ML-DFT-r2SCAN predicts that Al5Co5Ir6 (P21/m) has an ωp of 3.3 eV. ML-DFT-r2SCAN predicts that Fe3Pt3Rh2 (P-62m) has an ωp of 4.2 eV. ML-DFT-r2SCAN gives Ga5Bi (Cmmm) an ωp of 8.8 eV. ML-DFT-r2SCAN gives Y3Mg2Ba (P-3m1) an ωp of 2.3 eV. ML-DFT-r2SCAN predicts that TmTa4B10 (Cmmm) has an ωp of 5.2 eV. ML-DFT-r2SCAN predicts that FeNiBeAl (Pmmm) has an ωp of 3.7 eV. ML-DFT-r2SCAN predicts that HfFe4Bi (F-43m) has an ωp of 2.6 eV. ML-DFT-r2SCAN gives MnAu8Cu2 (C2/m) an ωp of 6.1 eV. ML-r2SCAN+rVV10 gives Y3VSe4S4 (I4/m) an ωp of 3.0 eV. ML-DFT-r2SCAN gives Mg3O2Pd (P4/mmm) an ωp of 4.7 eV. ML-DFT-r2SCAN gives Sr3Ca12Au (P4/mmm) an ωp of 2.7 eV. ML-DFT-r2SCAN predicts that CaZr3V2Fe4Rh (Pc) has an ωp of 2.0 eV. ML-DFT-r2SCAN gives AcAs (Fm-3m) an ωp of 0.5 eV. ML-DFT-r2SCAN predicts that Ca2Pt7GeAs3 (I-4m2) has an ωp of 2.7 eV. ML-DFT-r2SCAN gives Pd8Sn2O (Immm) an ωp of 4.0 eV. ML-DFT-r2SCAN predicts that La8MnSn3P2Au6 (I4/mmm) has an ωp of 2.2 eV. ML-DFT-r2SCAN gives AlFe14Cu2Ni22 (P4/mmm) an ωp of 5.6 eV. ML-DFT-r2SCAN predicts that Ca2AgLi4Rh3 (P-4m2) has an ωp of 3.7 eV. ML-r2SCAN, from the Fermi surface gives Sr4Ni (Cmcm) an average plasma frequency ωp of 2.2 eV. ML-DFT-r2SCAN predicts that Ga9Fe2Si2Sn4Rh (P31m) has an ωp of 3.2 eV. ML-DFT-r2SCAN predicts that La3Pt3Si (C2/m) has an ωp of 2.6 eV. ML-r2SCAN, from the Fermi surface predicts that Nb5Si3C (P63/mcm) has an average plasma frequency ωp of 3.3 eV. ML-DFT-r2SCAN gives ordered Ba0.25Sr0.75LaSi3Ag (P4mm) an ωp of 2.4 eV. ML-DFT-r2SCAN predicts that Ti2Mn4Ga3N3 (C2/c) has an ωp of 2.0 eV. ML-DFT-r2SCAN predicts that PrMg2GaCu2Sn8 (Pmc21) has an ωp of 4.0 eV. ML-DFT-r2SCAN predicts that Sr2CoPtZn (Imm2) has an ωp of 3.1 eV. ML-r2SCAN+rVV10 gives Ca4PS3 (Cmmm) an ωp of 1.9 eV. ML-DFT-r2SCAN gives Fe3InGe2 (Imma) an ωp of 2.4 eV. ML-DFT-r2SCAN gives Hf7Al8Co8Ir8Rh (P3m1) an ωp of 2.3 eV. ML-DFT-r2SCAN predicts that CaNiAuSi2 (I-4m2) has an ωp of 5.3 eV. ML-DFT-r2SCAN gives MnScN2 (P4/nmm) an ωp of 2.2 eV. ML-DFT-r2SCAN predicts that Sc2Y4Si5 (Ibam) has an ωp of 1.8 eV.